Machine-learning estimates, not calculations

1. MoC (101̄1)–Ta (110) interface: ML-estimated r²SCAN+rVV10 (remark: this method has passed no lab check, and failed one on pairs that react) ideal work of separation (W_sep) 5.15 J m-2
2. BeAl₂O₄ (100)–Al (001) interface: ML-estimated r²SCAN+rVV10 (remark: this method failed a lab check: a work of adhesion's change between two substrates) ideal work of separation (W_sep) 1.65 J m-2
3. Fm-3m ErSb(100) on I-43d Cu15Si4(100): ML-estimated r²SCAN+rVV10 separation work 1.8 J m-2
4. CrO₂ (100) (P4₂/mnm) with a Nd (0001) (P6₃/mmc) overlayer: ML-estimated r²SCAN+rVV10 separation work 3.67 J m-2
5. GaN (112̄0)–AgMg (110) interface: ML-estimated r²SCAN+rVV10 (remark: this method failed its lab check) ideal work of separation (W_sep) 1.72 J m-2
6. KMgF₃ (100) (Pm3̄m) with an Ag (111) (Fm3̄m) overlayer: ML-estimated r²SCAN+rVV10 (remark: this method failed a lab check: work of separation) separation work 0.45 J m-2
7. Pm-3m ScRh3(100) on R-3m NaInS2(10-14): ML-estimated r²SCAN+rVV10 (remark: this method failed a lab check: work of separation) separation work 2.28 J m-2
8. CoSi (111) (P2₁3) with a NbAs (101) (I4₁md) overlayer: ML-estimated r²SCAN+rVV10 separation work 3.29 J m-2